Estimated by a model fitted to DFT

ML-r2SCAN+rVV10 run on P63/mcm Zr5Ge3(10-10) on Im-3m W(100) finished: ideal work of separation = 4.9 J m⁻²
ML-r2SCAN+rVV10 run on cobalt monosilicide (100) (P213) deposited on molybdenum dioxide (001) (P42/mnm) finished: ideal work of separation = 1.9 J m⁻²
ML-r2SCAN+rVV10 run on TmTl(110) (Pm-3m) deposited on praseodymium aluminate (11-20) (R-3c) (remark: this method failed a lab check: work of separation) finished: ideal work of separation = 2.2 J m⁻²
ML-r2SCAN+rVV10 run on YRh2(110) (Fd-3m) deposited on zinc(0001) (P63/mmc) finished: ideal work of separation = 3 J m⁻²
ML-r2SCAN+rVV10 run on molybdenum(110) (Im-3m) deposited on PtCoO2(01-12) (R-3m) finished: ideal work of separation = 4 J m⁻²
ML-r2SCAN+rVV10 run on Pd4Se(001) (P-421c) deposited on lutetium monosulfide (100) (Fm-3m) finished: ideal work of separation = 3.3 J m⁻²
ML-r2SCAN+rVV10 run on Nb4AlC3(0001) (P63/mmc) deposited on barium metaplumbate (110) (Imma) (remark: this method failed a lab check: work of separation) finished: ideal work of separation = 4.2 J m⁻²
ML-r2SCAN+rVV10 run on Fm-3m Cu(111) on P4/mmm MnPd(110) finished: ideal work of separation = 3 J m⁻²
ML-r2SCAN+rVV10 run on Zr5Ge3(10-10) (P63/mcm) deposited on ruthenium(10-10) (P63/mmc) finished: ideal work of separation = 4.8 J m⁻²
ML-r2SCAN+rVV10 run on TiGa3(112) (I4/mmm) deposited on strontium oxide (100) (Fm-3m) (remark: this method failed a lab check: work of separation) finished: ideal work of separation = 1.2 J m⁻²
ML-r2SCAN+rVV10 run on ScPt3(110) (Pm-3m) deposited on NbIr3(100) (Pm-3m) finished: ideal work of separation = 5.1 J m⁻²
ML-r2SCAN+rVV10 run on Fddd TiSi2(001) on P63/mcm Y5Si3(0001) finished: ideal work of separation = 2.8 J m⁻²
ML-r2SCAN+rVV10 run on niobium carbide (100) (Fm-3m) deposited on SiC2N4(110) (Pn-3m) (remark: this method failed a lab check: work of separation) finished: ideal work of separation = 0.6 J m⁻²
ML-r2SCAN+rVV10 run on TiAlN2(110) (P4/mmm) [rock salt (100)] deposited on LaMg(100) (Pm-3m) finished: ideal work of separation = 1.4 J m⁻²
ML-r2SCAN+rVV10 run on yttrium disilicide (11-20) (P6/mmm) deposited on terbium phosphate (100) (I41/amd) (remark: this method failed a lab check: work of separation) finished: ideal work of separation = 0.7 J m⁻²
ML-r2SCAN+rVV10 run on ZrMo2(100) (Fd-3m) deposited on beryllium oxide (10-10) (P63mc) (remark: this method failed a lab check: work of separation) finished: ideal work of separation = 1.3 J m⁻²
ML-r2SCAN+rVV10 run on Fm-3m Rh(100) on R3m MoS2(0001) (remark: this method failed a lab check: work of separation) finished: ideal work of separation = 2 J m⁻²
ML-r2SCAN+rVV10 run on Cu2CdGeTe4(001) (I-42m) deposited on sodium chloride (100) (Fm-3m) finished: ideal work of separation = 0.2 J m⁻²
ML-r2SCAN+rVV10 run on P6/mmm LaGa2(10-11) on I4/mcm Co2B(110) finished: ideal work of separation = 3.3 J m⁻²
ML-r2SCAN+rVV10 run on Pnma Nb2C(011) on Pnma CaSnO3(010) (remark: this method failed a lab check: work of separation) finished: ideal work of separation = 3.1 J m⁻²
ML-r2SCAN+rVV10 run on I4/mcm CuAl2(101) on Im-3m W(111) finished: ideal work of separation = 4.3 J m⁻²
ML-r2SCAN+rVV10 run on zirconium carbide (100) (Fm-3m) deposited on ScPt3(111) (Pm-3m) finished: ideal work of separation = 2.8 J m⁻²
ML-r2SCAN+rVV10 run on Pd2B(101) (Pnnm) deposited on praseodymium aluminate (10-14) (R-3c) (remark: this method failed a lab check: work of separation) finished: ideal work of separation = 1.2 J m⁻²
ML-r2SCAN+rVV10 run on BiAlO3(11-20) (R3c) deposited on Ge2As2Te5(0001) (P-3m1) finished: ideal work of separation = 0.3 J m⁻²
ML-r2SCAN+rVV10 run on trimolybdenum silicide (100) (Pm-3n) deposited on magnesium tungstate (110) (P2/c) (remark: this method failed a lab check: work of separation) finished: ideal work of separation = 1.8 J m⁻²
ML-r2SCAN+rVV10 run on ditantalum silicide (101) (I4/mcm) deposited on copper germanide (001) (Pmmn) finished: ideal work of separation = 3.5 J m⁻²
ML-r2SCAN+rVV10 run on Fm-3m CaF2(111) on P2/c ZnWO4(110) finished: ideal work of separation = 0.8 J m⁻²
ML-r2SCAN+rVV10 run on scandium digermanide (010) (Cmcm) deposited on lithium(100) (Im-3m) finished: ideal work of separation = 2.3 J m⁻²
ML-r2SCAN+rVV10 run on titanium disilicide (111) (Fddd) deposited on Hf3Te2(001) (I4/mmm) finished: ideal work of separation = 0.5 J m⁻²
ML-r2SCAN+rVV10 run on hafnium silicate (110) (I41/amd) deposited on thorium diselenide (100) (Pnma) finished: ideal work of separation = 0.8 J m⁻²
ML-r2SCAN+rVV10 run on scandium monogermanide (010) (Cmcm) deposited on calcium fluoride (110) (Fm-3m) (remark: this method failed a lab check: work of separation) finished: ideal work of separation = 1 J m⁻²
ML-r2SCAN+rVV10 run on calcium(110) (Fm-3m) deposited on strontium hydride chloride (001) (P4/nmm) (remark: this method failed a lab check: work of separation) finished: ideal work of separation = 0.2 J m⁻²